Q: What does ML-r2SCAN+rVV10 give for amorphous In₃₈Ge₄₆S₁₆ (at.%) (remark: a learned potential made the glass)?
A: The density (d) is 5.63 g/cm³.

Task: estimate the ML-r2SCAN+rVV10 result for amorphous Ti₂₅Te₆₇Se₈ (at.%) (remark: a learned potential made the glass).
Answer: density (d) 5.23 g/cm³

Q: What does ML-r2SCAN+rVV10 give for amorphous Al₂O₃–La₂O₃–TeO₂ (27.9 mol% Al₂O₃, 27.1 mol% La₂O₃, 45 mol% TeO₂) (remark: a learned potential made the glass)?
A: The density (d) is 5.14 g/cm³.

Q: What does ML-r2SCAN+rVV10 give for amorphous Ba48Ti35B17 oxide (remark: a learned potential made the glass)?
A: The density (d) is 4.50 g/cm³.